Surrogate-model predictions

Formula; Space group; System; Theory; Binding energy of the pair in charge state +2 [eV]
HfO2; Pca21; C_i defect in the first coordination shell of a single Cd atom replacing Hf; ML-HSE06; 2.6